crystalline Zr3W on amorphous ZrO2 with 4.5 O/nm² between them was studied in ML-DFT-r2SCAN (remark: a learned potential made the glass), where its unrelaxed work of separation equals 3.71 J/m².